Output of a DFT surrogate for known or invented materials (not first-principles results):

Q: What does ML-HSE06 + SOC give for InAs/Cd0.625Mg0.375Se on InP(001) (remark: this method failed a lab check)?
A: The E_v(first layer) - E_v(second layer) is 1.20 eV.

Q: What does ML-HSE06 + SOC give for AlAs0.25Sb0.75/InAs on GaSb(001) (remark: this method failed a lab check)?
A: The E_v(first layer) - E_v(second layer) is 0.10 eV.

Q: What does ML-HSE06 + SOC give for In0.1875Al0.3125Ga0.5As/GaAs0.8125Sb0.1875 on GaAs(001) (remark: this method failed a lab check)?
A: The E_v(first layer) - E_v(second layer) is -0.40 eV.

Task: estimate the ML-HSE06 + SOC result for In0.0625Al0.75Ga0.1875As0.5625P0.4375/Al0.8125Ga0.1875As on GaAs0.4375P0.5625(001) (remark: this method failed a lab check).
Answer: E_v(first layer) - E_v(second layer) -0.20 eV

Task: estimate the ML-HSE06 + SOC result for In0.0625Al0.9375Sb/Al0.375Ga0.625Sb on In0.875Ga0.125As(001) (remark: this method failed a lab check).
Answer: E_v(first layer) - E_v(second layer) -0.23 eV

Q: What does ML-HSE06 + SOC give for Si0.125Ge0.875/Si0.0625Ge0.9375 on Si0.5Ge0.5(001) (remark: this method failed a lab check)?
A: The E_v(first layer) - E_v(second layer) is -0.07 eV.

Task: estimate the ML-HSE06 + SOC result for CdS0.1875Se0.8125/In0.25Al0.375Ga0.375Sb on InP(110) (remark: this method failed a lab check).
Answer: E_v(first layer) - E_v(second layer) -1.67 eV

Task: estimate the ML-HSE06 + SOC result for In0.0625Al0.75Ga0.1875Sb/Hg0.5Zn0.5Te on InSb(110) (remark: this method failed a lab check).
Answer: E_v(first layer) - E_v(second layer) 0.15 eV

Q: What does ML-HSE06 + SOC give for Al0.5Ga0.5As/ZnS0.6875Se0.3125 on GaAs0.75P0.25(001) (remark: this method failed a lab check)?
A: The E_v(first layer) - E_v(second layer) is 1.05 eV.

Q: What does ML-HSE06 + SOC give for In0.0625Ga0.9375N/In0.3125Al0.625Ga0.0625N on Al0.125Ga0.875N(0001) (remark: this method failed a lab check)?
A: The E_v(first layer) - E_v(second layer) is 0.07 eV.

Task: estimate the ML-HSE06 + SOC result for In0.5Ga0.5As/In0.125Al0.875P0.9375Sb0.0625 on GaAs(110) (remark: this method failed a lab check).
Answer: E_v(first layer) - E_v(second layer) 0.86 eV

Q: What does ML-HSE06 + SOC give for AlP/Hg0.1875Cd0.8125S on GaSb(001) (remark: this method failed a lab check)?
A: The E_v(first layer) - E_v(second layer) is 0.65 eV.

Task: estimate the ML-HSE06 + SOC result for In0.875Ga0.125As/AlAs0.375Sb0.625 on GaSb(001) (remark: this method failed a lab check).
Answer: E_v(first layer) - E_v(second layer) -0.03 eV

Q: What does ML-HSE06 + SOC give for In0.1875Ga0.8125As/MgSe0.8125Te0.1875 on GaAs0.8125Sb0.1875(001) (remark: this method failed a lab check)?
A: The E_v(first layer) - E_v(second layer) is 1.17 eV.

Q: What does ML-HSE06 + SOC give for In0.1875Al0.8125As0.625P0.375/Al0.75Ga0.25As0.75Sb0.25 on GaSb(001) (remark: this method failed a lab check)?
A: The E_v(first layer) - E_v(second layer) is -0.29 eV.

Task: estimate the ML-HSE06 + SOC result for Zn0.5Cd0.5Se/AlAs0.625Sb0.375 on InP(001) (remark: this method failed a lab check).
Answer: E_v(first layer) - E_v(second layer) -0.92 eV

Task: estimate the ML-HSE06 + SOC result for Zn0.1875Cd0.8125Te/Zn0.0625Cd0.8125Mg0.125Te on CdTe(001) (remark: this method failed a lab check).
Answer: E_v(first layer) - E_v(second layer) 0.10 eV

Task: estimate the ML-HSE06 + SOC result for In0.625Al0.375As0.25P0.75/Hg0.125Cd0.875S0.0625Se0.875Te0.0625 on GaSb(001) (remark: this method failed a lab check).
Answer: E_v(first layer) - E_v(second layer) 0.37 eV

Q: What does ML-HSE06 + SOC give for GaSb/In0.0625Ga0.9375Sb on GaAs(001) (remark: this method failed a lab check)?
A: The E_v(first layer) - E_v(second layer) is -0.02 eV.

Q: What does ML-HSE06 + SOC give for In0.9375Ga0.0625As0.9375Sb0.0625/In0.625Al0.375P0.6875Sb0.3125 on InAs(110) (remark: this method failed a lab check)?
A: The E_v(first layer) - E_v(second layer) is 0.01 eV.

Task: estimate the ML-HSE06 + SOC result for Al0.25Ga0.75As/Zn0.3125Cd0.6875S0.9375Se0.0625 on GaAs(110) (remark: this method failed a lab check).
Answer: E_v(first layer) - E_v(second layer) 1.28 eV

Task: estimate the ML-HSE06 + SOC result for In0.5Ga0.5As/In0.1875Ga0.8125As0.5625Sb0.4375 on In0.625Al0.375As(001) (remark: this method failed a lab check).
Answer: E_v(first layer) - E_v(second layer) -0.33 eV

Q: What does ML-HSE06 + SOC give for AlAs0.875Sb0.125/In0.625Al0.375P on GaAs(001) (remark: this method failed a lab check)?
A: The E_v(first layer) - E_v(second layer) is 0.38 eV.

Task: estimate the ML-HSE06 + SOC result for GaAs/AlAs0.0625P0.9375 on GaAs0.5P0.5(110) (remark: this method failed a lab check).
Answer: E_v(first layer) - E_v(second layer) 1.16 eV